Surrogate-model predictions

Formula, Space group, Case, Theory, Remark, Result
β-Ga2O3, -, P_O–V_O pair [+3], ML-predicted HSE06, -, kinetic barrier to long-range diffusion 2.22 eV
HfO2, Pca21, N on O's site next to interstitial Cu, surrogate HSE06, shallow levels aren't counted, +6/+5 thermodynamic level (from VBM) 0.61 eV
zinc-blende ZnS, -, +1 state of the I interstitial, ML-estimated HSE06, -, migration barrier 0.72 eV
cubic BAs, F-43m, Ag_B-F_As pair, surrogate HSE06, -, binding energy (positive if they attract) (Ag_B(-2) + F_As(0) → Ag_B–F_As(-2)) 2.36 eV
bixbyite In2O3, -, Al_In-H_i complex, estimated HSE06, -, binding energy (Fermi level at the host's own trapped hole's level) -0.07 eV
LaAlO3, -, "diffusing N interstitials, q = +5, rhombohedral", ML-predicted r2SCAN, -, diffusion barrier 2.25 eV
bulk 2H-MoS2, -, one C atom in place of a host S atom adjacent to the K_Mo substitutional defect, estimated HSE06, -, binding energy associated with C_S(0) + K_Mo(-1) → C_S–K_Mo(-1) 1.54 eV
zinc-blende GaAs, -, Cl_As-I_As complex, ML-HSE06, -, binding energy (positive if they attract) (Cl_As(+2) + I_As(+2) → Cl_As–I_As(+4)) -0.95 eV
monoclinic ZrO2, -, Si at a Zr site beside substitutional Fe on the Zr sublattice, ML-estimated HSE06, shallow levels aren't counted, thermodynamic 0/-1 level above the valence band 1.28 eV
zinc-blende AlAs, -, B on Al moving with a neighbouring V_Al with charge -3, ML-estimated r2SCAN, -, kinetic barrier to long-range diffusion 2.12 eV
Ir, Fm-3m, "He interstitial, fcc", ML-estimated r2SCAN, -, migration barrier 0.44 eV
periclase (MgO), -, interstitial Fe beside Ca substituting for Mg, surrogate HSE06, shallow levels aren't counted, +2/+1 thermodynamic level (from VBM) 2.69 eV